Estimated by a model fitted to DFT

Task: estimate the estimated r2SCAN+rVV10 result for cubic YP(100) on top of tetragonal Bi₂O₂Te(112) (remark: this method failed a lab check: work of separation).
Answer: work of separation 0.72 J/m²

Task: estimate the estimated r2SCAN+rVV10 result for Pm-3m VIr3(111) on Pm-3m ZrIr3(100).
Answer: work of separation 5.35 J/m²

Q: What does estimated r2SCAN+rVV10 give for tetragonal MgF₂(101) on top of orthorhombic BaGeO₃(001)?
A: The work of separation is 1.03 J/m².

Q: What does estimated r2SCAN+rVV10 give for Cmcm HfSi2(010) on P-3c1 Mg4Ta2O9(0001) (remark: this method failed a lab check: work of separation)?
A: The work of separation is 1.04 J/m².

Q: What does estimated r2SCAN+rVV10 give for Ni(111) deposited on MoSi₂(110) (remark: this method has passed no lab check, and failed one on pairs that react)?
A: The work of separation is 4.37 J/m².

Q: What does estimated r2SCAN+rVV10 give for rhombohedral NaScO₂(101̄4) on top of defect chalcopyrite ZnIn₂Te₄(100)?
A: The work of separation is 0.24 J/m².

Task: estimate the estimated r2SCAN+rVV10 result for tetragonal Nb₅Ge₃(110) on top of MAX-phase Ti₂GaN(0001).
Answer: work of separation 4.62 J/m²

Task: estimate the estimated r2SCAN+rVV10 result for CsCl-type TmTl(100) on top of rhombohedral RbSmS₂(0001) (remark: this method failed a lab check: work of separation).
Answer: work of separation 0.44 J/m²

Q: What does estimated r2SCAN+rVV10 give for F-43m VFeSb(110) on Fm-3m PbF2(110)?
A: The work of separation is 1.18 J/m².

Q: What does estimated r2SCAN+rVV10 give for P4/nmm InBi(001) on Fd-3m LaRu2(100)?
A: The work of separation is 1.85 J/m².

Q: What does estimated r2SCAN+rVV10 give for Ce(111) deposited on Mo-terminated Mo₃Si(001) (remark: this method has passed no lab check, and failed one on pairs that react)?
A: The work of separation is 3.42 J/m².

Q: What does estimated r2SCAN+rVV10 give for CsCl-type NdHg(111) on top of cubic TiIr₃(111)?
A: The work of separation is 3.32 J/m².

Task: estimate the estimated r2SCAN+rVV10 result for P-3m1 ZrTe2(0001) on C2/c Lu2SiO5(10-1) (remark: this method failed a lab check: work of separation).
Answer: work of separation 0.29 J/m²

Q: What does estimated r2SCAN+rVV10 give for L12 NbIr₃(100) on top of rhombohedral CdCl₂(0001) (remark: this method failed a lab check: work of separation)?
A: The work of separation is 0.73 J/m².

Q: What does estimated r2SCAN+rVV10 give for hexagonal Sr(0001) on top of monoclinic CuAl(001)?
A: The work of separation is 2.15 J/m².

Q: What does estimated r2SCAN+rVV10 give for cubic SrTl(100) on top of orthorhombic ScGe(001)?
A: The work of separation is 1.44 J/m².

Task: estimate the estimated r2SCAN+rVV10 result for Pb(001) deposited on BaO-terminated BaSnO₃(001) (remark: this method failed a lab check: a work of adhesion's change between two substrates).
Answer: work of separation 0.52 J/m²

Q: What does estimated r2SCAN+rVV10 give for tetragonal Ti₄O₅(100) on top of orthorhombic InS(010) (remark: this method failed a lab check: work of separation)?
A: The work of separation is 2.13 J/m².

Task: estimate the estimated r2SCAN+rVV10 result for AlB2-type YSi₂(112̄0) on top of D022 NbGa₃(101).
Answer: work of separation 2.26 J/m²

Task: estimate the estimated r2SCAN+rVV10 result for tetragonal Hf₂Si(211) on top of tetragonal VNi₃(112).
Answer: work of separation 4.48 J/m²

Q: What does estimated r2SCAN+rVV10 give for hexagonal Nb₂AlC(0001) on top of β′-TaRu(101)?
A: The work of separation is 4.94 J/m².

Task: estimate the estimated r2SCAN+rVV10 result for tetragonal WSi₂(101) on top of cubic HfRu(111).
Answer: work of separation 4.47 J/m²

Q: What does estimated r2SCAN+rVV10 give for Pnma GdScO3(110) on Pnma LaInO3(110)?
A: The work of separation is 3.52 J/m².

Q: What does estimated r2SCAN+rVV10 give for tetragonal Ta₂B(211) on top of bcc Na(110)?
A: The work of separation is 1.38 J/m².

Task: estimate the estimated r2SCAN+rVV10 result for antiperovskite Ti₃InN(100) on top of orthorhombic P₂O₅(100) (remark: this method failed a lab check: work of separation).
Answer: work of separation 0.6 J/m²

Task: estimate the estimated r2SCAN+rVV10 result for I4/mmm NbPd3(112) on Pnma YAlO3(001) (remark: this method failed a lab check: work of separation).
Answer: work of separation 2.13 J/m²

Q: What does estimated r2SCAN+rVV10 give for hexagonal TiB₂(101̄1) on top of α-Pt₂Si(101)?
A: The work of separation is 2.89 J/m².

Q: What does estimated r2SCAN+rVV10 give for cubic SrMg(110) on top of tetragonal Ta₂Se(001)?
A: The work of separation is 0.92 J/m².

Q: What does estimated r2SCAN+rVV10 give for hexagonal Ni₃N(101̄1) on top of orthorhombic CaAg(111)?
A: The work of separation is 2.81 J/m².

Q: What does estimated r2SCAN+rVV10 give for cubic RhSi(100) on top of trigonal Ni₂In₃(011̄1)?
A: The work of separation is 2.16 J/m².

Q: What does estimated r2SCAN+rVV10 give for orthorhombic Nb₂B₃(010) on top of tetragonal CoGa₃(100)?
A: The work of separation is 3.74 J/m².

Q: What does estimated r2SCAN+rVV10 give for Fm-3m Fe3Si(111) on P63/mmc Ru(0001)?
A: The work of separation is 4.42 J/m².